Rough figures, taken from calculations and perturbed at random

Compound; System; Theory; Remark; Result
SiGe, ordered as zinc blende (the real alloy is random); one P atom in place of a host Ge atom adjacent to As at a site normally held by Si; approximate HSE06; As_Si–P_Ge can rearrange into a lower defect; fixed-charge binding energy for As_Si(+1) + P_Ge(+1) + e⁻ → As_Si–P_Ge(+1) 0.21 eV
wurtzite GaN; Sn_int^+4; approximate r2SCAN; In r2SCAN a form with the displaced host atom further from the guest, or the host further rearranged, lies up to 0.5 eV below the lowest compact form; activation energy for migration (within the (0 0 1) plane) 2.3 eV
bixbyite In2O3; Mo interstitial [+6]; approximate r2SCAN; "r2SCAN's barrier changed by -0.56 eV from the smaller supercell to the larger, so it may not be converged in the cell's size; In r2SCAN another form that isn't compact lies up to 0.7 eV below the one that the barrier counts from; The lowest form's or the saddle's largest moves, in the smaller cell and then in HSE06, add up to over 0.8 Å, so HSE06's value is less sure"; migration enthalpy (in all three dimensions) 2.31 eV
monoclinic HfO2; Si on the Hf site beside a F_O substitution; approximate HSE06; -; binding energy of the neutral pair 1.17 eV